Properties predicted by machine learning for possibly hypothetical materials:

* SrIn8Cu4As3Pd4 in Cm, #8: ML-r²SCAN rms Fermi velocity 6.44 ×10⁵ m/s
* Pd2SnCu2Al2Y in R-3m, #166: ML-r²SCAN rms Fermi velocity 7.59 ×10⁵ m/s
* Ni9CrGe2 in P4/mmm, #123: ML-r²SCAN rms Fermi velocity 1.75 ×10⁵ m/s
* PuSn3Sc8Te4 in R-3m, #166: ML-r2SCAN+rVV10 rms Fermi velocity 2.87 ×10⁵ m/s
* Ag6SbF12 in R-3, #148: ML-r²SCAN rms Fermi velocity 0.713 ×10⁵ m/s
* Ti3Tc2Sn3 in P-62m: ML-r²SCAN rms Fermi velocity 3.27 ×10⁵ m/s
* Zr5PtAu4 in Pmmm: ML-r²SCAN rms Fermi velocity 4.84 ×10⁵ m/s
* PdIr6SnY8 in Pmmm, #47: ML-r²SCAN rms Fermi velocity 5.67 ×10⁵ m/s
* Cu5Pt6W in Cmmm, #65: ML-r²SCAN rms Fermi velocity 4.80 ×10⁵ m/s
* Al2ZnMgCa in I-4m2, #119: ML-r²SCAN rms Fermi velocity 8.1 ×10⁵ m/s
* Au3InZn15Mn in Cm, #8: ML-r²SCAN rms Fermi velocity 6.75 ×10⁵ m/s
* Y4Se3Au in P4/mmm, #123: ML-r²SCAN rms Fermi velocity 4.39 ×10⁵ m/s
* AlMn3Cr4B16 in P-6m2, #187: ML-r²SCAN rms Fermi velocity 2.57 ×10⁵ m/s
* SbN2Se2 in C2/m, #12: ML-r2SCAN+rVV10 rms Fermi velocity 3.48 ×10⁵ m/s
* Co6MgAs3P in P-6m2, #187: ML-r²SCAN rms Fermi velocity 2.10 ×10⁵ m/s
* ZrSc2Ge2 in P4/mbm, #127: ML-r²SCAN rms Fermi velocity 2.60 ×10⁵ m/s